Surrogate-model predictions

With ML-HSE06, we obtain for Al replacing a Hf atom next to a Hf vacancy in polar orthorhombic HfO2 a binding energy (positive if they attract) (Al_Hf(-1) + v_Hf(-1) → Al_Hf–v_Hf(-2)) of 0.56 eV.